# Surrogate-model predictions for real and hypothetical materials

We ran ML-r2SCAN+rVV10 on amorphous La18N32B32C18 at 2.728 g/cm³ (remark: a learned potential made the glass) and found that its formation energy E$_{f}$ is -0.90 eV/atom.
When Fe-Ni-P-Y glass (24 at.% Ni, 12 at.% P and 2 at.% Y, balance Fe) is calculated with ML-r2SCAN meta-GGA (remark: a learned potential made the glass), the formation energy E$_{f}$ is -0.08 eV/atom.
When amorphous Fe87Ge13 oxide is calculated with ML-r2SCAN+rVV10 (remark: a learned potential made the glass), the formation energy E$_{f}$ is -1.98 eV/atom.
When Fe-Co-P glass (19 at.% Co and 12 at.% P, balance Fe) is calculated with ML-r2SCAN meta-GGA (remark: a learned potential made the glass), the formation energy E$_{f}$ is -0.04 eV/atom.
We ran ML-r2SCAN+rVV10 on Te-Fe-Se glass (20 at.% Fe and 6 at.% Se, balance Te) (remark: a learned potential made the glass) and found that its formation energy E$_{f}$ is 0.01 eV/atom.
When (B$_{0.57}$Bi$_{0.43}$)$_{2}$O$_{3}$ glass is calculated with ML-r2SCAN+rVV10 (remark: a learned potential made the glass), the formation energy E$_{f}$ is -1.98 eV/atom.
When Co-B-Fe-Ta glass (25 at.% B, 23 at.% Fe and 13 at.% Ta, balance Co) is calculated with ML-r2SCAN meta-GGA (remark: a learned potential made the glass), the formation energy E$_{f}$ is -0.05 eV/atom.
When amorphous Si53H38N3O6 at 2.115 g/cm³ is calculated with ML-r2SCAN+rVV10 (remark: a learned potential made the glass), the formation energy E$_{f}$ is -0.14 eV/atom.